Estimated by a model fitted to DFT

hexagonal AuSn (10-10) on cubic SnTe (100)
functional: ML-r²SCAN+rVV10
remark: this method failed a lab check: work of separation
work of interfacial separation: 0.76 J m-2

R-3m SrCN2(01-12) on Pnma Sb2S3(100)
functional: ML-r²SCAN+rVV10
work of interfacial separation: 0.4 J m-2

Pm-3m MgPd(110) on R-3m RbNdSe2(10-14)
functional: ML-r²SCAN+rVV10
remark: this method failed a lab check: work of separation
work of interfacial separation: 0.89 J m-2

Cmcm TiSi2(010) on Fm-3m KF(100)
functional: ML-r²SCAN+rVV10
remark: this method failed a lab check: work of separation
work of interfacial separation: 0.42 J m-2